Estimates, from a fitted model

# ML-estimated band gap [electron volts]; ML-estimated incompressibility [gigapascals]; ML-estimated average volume per atom [Å³]; ML-estimated θ_D [K]
Sr0.75Ba0.25S2: 2.64 46.4 25.6 264
Zn5Au3O9F: 2.19 116 12.59 298
Co0.32Pb0.08Ba0.3Sr0.3MoO4 (I41/a): 2.23 65 14.45 325
KCdCO2.6S0.4F: 4.63 49.3 15.59 291
O7P2Ti2: 2.55 47.9 12.53 463
GaSb0.81As0.19: 0.65 60 27.2 281
ordered SnSe0.5S0.5 (Pnma, no. 62): 0.96 36.4 25.4 201
EuAg2GeO4: 2.15 85 14.77 250